# A fitted model's guesses for real and hypothetical materials (not calculations)

[ML-r2SCAN meta-GGA] La-doped Pt at 600 K: Gibbs energy of GB segregation = -1.40 eV
[ML-r2SCAN meta-GGA] Ru-doped Pd at 400 K: Gibbs energy of GB segregation = -0.17 eV
[ML-r2SCAN meta-GGA] Y-doped Ag at 850 K: Gibbs energy of GB segregation = -0.37 eV
[ML-r2SCAN meta-GGA] F-doped Ag at 600 K: Gibbs energy of GB segregation = -0.61 eV
[ML-r2SCAN meta-GGA] B-doped Pd at 500 K: Gibbs energy of GB segregation = -0.37 eV
[ML-r2SCAN meta-GGA] Sr-doped Ir at 500 K: Gibbs energy of GB segregation = -2.29 eV
[ML-r2SCAN meta-GGA] Ba-doped Pd at 600 K: Gibbs energy of GB segregation = -1.44 eV
[ML-r2SCAN meta-GGA] O-doped Al at 400 K: Gibbs energy of GB segregation = -0.37 eV
[ML-r2SCAN meta-GGA] C-doped Pt at 450 K: Gibbs energy of GB segregation = -0.39 eV
[ML-r2SCAN meta-GGA] Tl-doped Al at 800 K: Gibbs energy of GB segregation = -0.74 eV
[ML-r2SCAN meta-GGA] Pt in Co at 650 K: Gibbs energy of GB segregation = -0.30 eV
[ML-r2SCAN meta-GGA] As-doped Au at 600 K: Gibbs energy of GB segregation = -0.39 eV
[ML-r2SCAN meta-GGA] Hg-doped Ag at 900 K: Gibbs energy of GB segregation = -0.12 eV
[ML-r2SCAN meta-GGA] Li-doped W at 550 K: Gibbs energy of GB segregation = -0.83 eV
[ML-r2SCAN meta-GGA] N-doped Cu at 850 K: Gibbs energy of GB segregation = -0.57 eV
[ML-r2SCAN meta-GGA] Nb-doped Al at 850 K: Gibbs energy of GB segregation = -0.36 eV
[ML-r2SCAN meta-GGA] Mg-doped Ni at 850 K: Gibbs energy of GB segregation = -0.55 eV
[ML-r2SCAN meta-GGA] S-doped Al at 550 K: Gibbs energy of GB segregation = -1.06 eV
[ML-r2SCAN meta-GGA] S in Al at 850 K: Gibbs energy of GB segregation = -1.02 eV
[ML-r2SCAN meta-GGA] Cr in Ni at 450 K: Gibbs energy of GB segregation = -0.19 eV
[ML-r2SCAN meta-GGA] C-doped Pt at 750 K: Gibbs energy of GB segregation = -0.32 eV
[ML-r2SCAN meta-GGA] Co-doped Pt at 600 K: Gibbs energy of GB segregation = 0.05 eV
[ML-r2SCAN meta-GGA] Ti-doped Ni at 550 K: Gibbs energy of GB segregation = -0.41 eV
[ML-r2SCAN meta-GGA] Zn in Al at 600 K: Gibbs energy of GB segregation = -0.16 eV